Neural-network predictions for materials that may not exist (not simulated directly)

We ran ML-r2SCAN with HSE06's shift on amorphous Ge85Si9Y6 oxide (remark: a learned potential made the glass; this method failed a lab check) and found that its estimated Tauc gap is 4.85 eV. We ran ML-HSE06 with spin–orbit coupling on the Ga₀.₆₈₇₅In₀.₃₁₂₅As/In₀.₀₆₂₅Al₀.₁₂₅Ga₀.₈₁₂₅As heterojunction on a (001) GaAs₀.₁₈₇₅P₀.₈₁₂₅ substrate (remark: this method failed a lab check) and found that its conduction-band offset (In₀.₀₆₂₅Al₀.₁₂₅Ga₀.₈₁₂₅As minus In₀.₃₁₂₅Ga₀.₆₈₇₅As) is 0.32 eV. When the CaGe₀.₅Zr₀.₅O₃/strontium titanate heterojunction on a (001) KTa₀.₅Sb₀.₅O₃ substrate is calculated with an ML model of a dielectric-dependent hybrid with spin–orbit coupling (remark: this method failed a lab check), the conduction-band offset (SrTiO₃ minus CaZr₀.₅Ge₀.₅O₃) is -2.29 eV. When F replacing O (F_O) in monoclinic BCr₂O₉Y (C2/c) is calculated with ML-DD-RSH-CAM (remark: further charges may be stable), the (0/+) donor level above the valence band is 2.45 eV. We ran ML-r2SCAN+rVV10 on monoclinic AlCsSSe (C2) and found that its shear modulus is 8.7 GPa. We ran ML-r2SCAN+rVV10 with HSE06 band edges on palladium(111)/hafnium silicate (101) and found that its barrier height Φ_Bn is 4.53 eV. When the cubic ScPdSb(100)/cubic silicon(111) heterojunction, coincidence cell 4 is calculated with ML-r2SCAN+rVV10 with HSE06 band edges, the valence-band offset (ScPdSb minus Si) is 0.64 eV. We ran ML-HSE06 on Ag2GaBO4 (Pmn21) and found that its estimated energy gap is 1.95 eV.